Estimates for ideal, clean interfaces

crystal	functional	remark	result
Fm-3m Mg2Si(110) on F-43m ScPdSb(110)	ML-r2SCAN+rVV10	-	work of separation per unit area 2 J/m^2
Nb(110) coating on rock salt-type TiC(001)	ML-r2SCAN+rVV10	this method has passed no lab check, and failed one on pairs that react	interface separation energy 3.8 J/m^2
Fd-3m LuRh2(110) on Pm-3m PrCd(110)	ML-r2SCAN+rVV10	-	work of separation per unit area 3.4 J/m^2
I4/mcm Nb5Ge3(110) on P63/mmc Ti(10-10)	ML-r2SCAN+rVV10	-	work of separation per unit area 4.3 J/m^2
cubic NaF(100)/orthorhombic GeF₂(011) interface	ML-r2SCAN+rVV10	-	work of separation per unit area 0.4 J/m^2
trigonal HfS₂(0001)/rhombohedral RbSmSe₂(101̄4) interface	ML-r2SCAN+rVV10	-	work of separation per unit area 0.4 J/m^2
hexagonal Co(0001)/hexagonal ZrB₂(0001) interface	ML-r2SCAN+rVV10	-	work of separation per unit area 5.1 J/m^2
cotunnite-type BaH₂(011)/rhombohedral RbLuO₂(0001) interface	ML-r2SCAN+rVV10	-	work of separation per unit area 0.2 J/m^2
wurtz-stannite AgCd₂GaS₄(100)/trigonal Nd₂O₂S(0001) interface	ML-r2SCAN+rVV10	-	work of separation per unit area 0.7 J/m^2
CuAu(101) coating on rock salt-type TiC(001)	ML-r2SCAN+rVV10	this method has passed no lab check, and failed one on pairs that react	interface separation energy 2 J/m^2
Im-3m Mo(110) on Pm-3n Nb3Sn(110)	ML-r2SCAN+rVV10	-	work of separation per unit area 5.1 J/m^2
A15 W(110)/cubic Ge(110) interface	ML-r2SCAN+rVV10	this method failed a lab check: work of separation	work of separation per unit area 4 J/m^2
tetragonal Pt₂Si(100)/cubic IrP₃(110) interface	ML-r2SCAN+rVV10	this method failed a lab check: work of separation	work of separation per unit area 2.3 J/m^2
Al(001) coating on C49-type HfSi₂(101)	ML-r2SCAN+rVV10	this method has passed no lab check, and failed one on pairs that react	interface separation energy 2.1 J/m^2
Fm-3m ZrO2(110) on Fddd Sc2S3(001)	ML-r2SCAN+rVV10	-	work of separation per unit area 1.5 J/m^2
Pt(111) coating on orthorhombic perovskite-type LaGaO₃(100)	ML-r2SCAN+rVV10	this method failed a lab check: a work of adhesion's change between two substrates	interface separation energy 1.4 J/m^2
P3121 Se(10-10) on Immm CsO(010)	ML-r2SCAN+rVV10	-	work of separation per unit area 0.5 J/m^2
cubic Ir(111)/body-centered cubic W(111) interface	ML-r2SCAN+rVV10	-	work of separation per unit area 5.8 J/m^2
orthorhombic PtGe₂(110)/delafossite PtCoO₂(0001) interface	ML-r2SCAN+rVV10	-	work of separation per unit area 4.2 J/m^2
cubic antiperovskite Ca₃PN(100)/cubic RbBr(100) interface	ML-r2SCAN+rVV10	-	work of separation per unit area 0.4 J/m^2
CsCl-type TbMg(100)/tetragonal Sr₂ZnN₂(001) interface	ML-r2SCAN+rVV10	this method failed a lab check: work of separation	work of separation per unit area 2.2 J/m^2
tetragonal Ba₂Nb₅O₉(001)/rhombohedral LiRhO₂(101̄4) interface	ML-r2SCAN+rVV10	this method failed a lab check: work of separation	work of separation per unit area 2.1 J/m^2
Immm LiC(011) on P-3m1 MgI2(01-11)	ML-r2SCAN+rVV10	-	work of separation per unit area 0.3 J/m^2
cubic ZrMo₂(111)/face-centered cubic Pd(111) interface	ML-r2SCAN+rVV10	-	work of separation per unit area 5.3 J/m^2